formula, symmetry, functional, result
Na6O9Se2, Fm-3m, ML-r²SCAN, hole mass 19.4 m_e
beryllium monosulfide (BeS), F-43m, "ML-r²SCAN+rVV10, averaged at 300 K", mean hole mass 0.69 mₑ
ReLi2F6, P4_2/mnm, ML-r²SCAN, hole mass 13.8 m_e
Y5TaMo2O16, I41cd, ML-r²SCAN, hole mass 2.60 m_e
Ge3Sb2O8, P2_1/c, ML-r²SCAN+U, hole mass 2.45 m_e
TlCrMo2PbF14, Cmcm, ML-r²SCAN+U, hole mass 10.6 m_e
Sn2HoH5N6O11, P2, ML-r²SCAN+rVV10, hole mass 5.2 m_e
PuMgRb2O6, R-3, ML-r²SCAN, hole mass 8.2 m_e
Cu2CrTaKS5, C2, ML-r²SCAN, hole mass 3.7 m_e
TiK2TeS2, Cmcm, ML-r²SCAN+rVV10, hole mass 0.61 m_e
CaInAl3O7, P-1, "an ML model of a calculation of effective masses (r²SCAN on HSE06's structure, without spin-orbit coupling)", mean hole mass 5.6 mₑ
TiTl2O3, Pnma, ML-r²SCAN, hole mass 1.77 m_e